Q: What does ML-r2SCAN give for Zn6NiPd3Rh2 (P4/mmm)?
A: The ρλ product along the best axis is 12.6 ×10⁻¹⁶ Ω m².

Q: What does ML-r2SCAN give for Sr2AuPt2 (C2/c)?
A: The ρλ product along the best axis is 23.9 ×10⁻¹⁶ Ω m².

Task: estimate the ML-r2SCAN result for Ca2AgIn6 (P-3m1).
Answer: ρλ product along the best axis 14.1 ×10⁻¹⁶ Ω m²

Task: estimate the ML-r2SCAN result for LaIn2Al9 (I41/amd).
Answer: ρλ product along the best axis 11.8 ×10⁻¹⁶ Ω m²

Q: What does ML-r2SCAN give for Sr2Pt3ZnGe4 (P-4m2)?
A: The ρλ product along the best axis is 11.4 ×10⁻¹⁶ Ω m².

Task: estimate the ML-r2SCAN result for Er3Pt4 (R-3).
Answer: ρλ product along the best axis 23.6 ×10⁻¹⁶ Ω m²

Task: estimate the ML-r2SCAN result for Ca6NiAg (P-31c).
Answer: ρλ product along the best axis 28.8 ×10⁻¹⁶ Ω m²

Q: What does ML-r2SCAN give for Hf8Ni3Rh (R-3m)?
A: The ρλ product along the best axis is 14.8 ×10⁻¹⁶ Ω m².

Q: What does ML-r2SCAN give for YFeMg (Imma)?
A: The ρλ product along the best axis is 16.0 ×10⁻¹⁶ Ω m².

Task: estimate the ML-r2SCAN result for BaAg2Ni (Cm).
Answer: ρλ product along the best axis 16.8 ×10⁻¹⁶ Ω m²

Task: estimate the ML-r2SCAN result for Hf3Ti2Nb3Co16 (P63/mmc).
Answer: ρλ product along the best axis 18.9 ×10⁻¹⁶ Ω m²

Task: estimate the ML-r2SCAN result for HfNi6Cu (P-6m2).
Answer: ρλ product along the best axis 12.1 ×10⁻¹⁶ Ω m²